Estimated by a model fitted to DFT

Formula  Space group  System  Method  Eb for (Nb_Hf–Ni_Hf)• from Nb_Hf• + Ni_Hf× (positive = bound) [eV]
monoclinic HfO₂  P2₁/c, monoclinic  nickel-niobium pair (Ni_Hf–Nb_Hf)  surrogate HSE06  0.15